Rough figures, taken from calculations and perturbed at random

α-quartz SiO2 [P3_221], Ga-S pair (Ga_Si–S_O) by approximate HSE06 => transition level above valence band (0/-1) 2.53 eV
2H-WSe2 [P6_3/mmc], N-Nb pair (N_Se–Nb_W) by approximate HSE06 => transition level above valence band (0/-1) -0.01 eV
ZnGaInO4 [P2/m], F-F pair (F_O–F_i), compositionally ordered alloy by approximate HSE06 (remark: F_i can rearrange into a lower defect) => binding energy (positive if they attract) (Fermi level at the valence band's top) 0.23 eV
GaN, Zn-Ga pair (Zn_Ga–Ga_i) by approximate HSE06 (remark: Zn_Ga–Ga_i(0) has rearranged away from the named sites) => binding energy (positive if they attract) (Zn_Ga(-1) + Ga_i(+1) → Zn_Ga–Ga_i(0)) 1.26 eV
rhombohedral LaAlO3 [R-3c], Ca on La's site next to interstitial H by approximate HSE06 => binding energy (positive if they attract) (between neutral defects) 5.41 eV
TiN, diffusion of Ti-site Sn via Ti vacancies by approximate r2SCAN => migration barrier (in all three dimensions) 4.04 eV
hcp Ti [P6_3/mmc], diffusion of Ti-site W via Ti vacancies by approximate r2SCAN => migration barrier (within the (0 0 1) plane) 0.73 eV
diamond cubic Si [Fd-3m], Zn on Si's site next to interstitial Si by approximate HSE06 (remark: Zn_Si–Si_i(+2) has rearranged away from the named sites; Zn_Si–Si_i(+1) has rearranged away from the named sites) => transition level above valence band (+2/+1) -0.15 eV
InP, P-P pair (P_In–P_In) by approximate HSE06 => binding energy (positive if they attract) (P_In(0) + P_In(0) → P_In–P_In(0)) 0.79 eV
sapphire (Al2O3), N-Zn pair (N_O–Zn_Al) by approximate HSE06 (remark: N_O–Zn_Al(+4) may not be converged) => binding energy (positive if they attract) (N_O(+3) + Zn_Al(+1) → N_O–Zn_Al(+4)) 1.64 eV
Ge [Fd-3m], Mg migration by the interstitial mechanism, diamond-cubic, charge +2 by approximate r2SCAN => migration barrier (in all three dimensions) 0.85 eV
C [Fd-3m], Mg on C's site next to N on C's site by approximate HSE06 => transition level above valence band (0/-1) 1.86 eV
4H-SiC, Ga-Sc pair (Ga_Si–Sc_Si) by approximate HSE06 => binding energy (positive if they attract) (Fermi level at mid-gap) -0.63 eV
hafnon (HfSiO4), vacancy-vacancy pair (Vac_O–Vac_O) by approximate HSE06 => transition level above valence band (0/-2) 5.89 eV
molybdenite (MoS2) [P6_3/mmc], C-P pair (C_S–P_S) by approximate HSE06 => binding energy (positive if they attract) (C_S(0) + P_S(-1) → C_S–P_S(-1)) 0.8 eV
ZnO, F-Na pair (F_O–Na_Zn) by approximate HSE06 (remark: a level of Na_Zn may be missing) => binding energy (positive if they attract) (F_O(+1) + Na_Zn(-1) → F_O–Na_Zn(0)) 1.4 eV
2H-WS2 [P63/mmc], Cl on S's site next to Ta on W's site by approximate HSE06 => binding energy (positive if they attract) (Fermi level at the valence band's top) 0.85 eV
beta-Si3N4 [P63/m], interstitial H next to interstitial H by approximate HSE06 => binding energy (positive if they attract) (H_i(+1) + H_i(+1) → H_i–H_i(+2)) -0.73 eV
wurtzite AlN [P63mc], Y on Al's site next to a vacancy of N by approximate HSE06 => transition level above valence band (+3/+2) 0.9 eV
ZrHfO4 [Pc], N-vacancy pair (N_O–Vac_O), compositionally ordered alloy by approximate HSE06 (remark: N_O–v_O(+5) may not be converged; a level of N_O–v_O may be missing) => binding energy (positive if they attract) (N_O(+3) + v_O(+2) → N_O–v_O(+5)) -0.24 eV
β-Ga2O3 [C2/m], Sn on Ga's site next to Zn on Ga's site by approximate HSE06 => binding energy (positive if they attract) (between neutral defects) 3.95 eV
monoclinic HfO2 [P2_1/c], N-Nb pair (N_O–Nb_Hf) by approximate HSE06 (remark: N_O–Nb_Hf(+6) may not be converged) => transition level above valence band (+6/+5) 0.6 eV
zinc blende ZnS [F-43m], Mn_i diffusion, q=+2, unpaired electrons: 5 by approximate HSE06 => migration barrier (in all three dimensions) 0.17 eV
C-type Sc2O3, Mg-vacancy pair (Mg_Sc–Vac_O) by approximate HSE06 => binding energy (positive if they attract) (Mg_Sc(-1) + v_O(+2) → Mg_Sc–v_O(+1)) 0.94 eV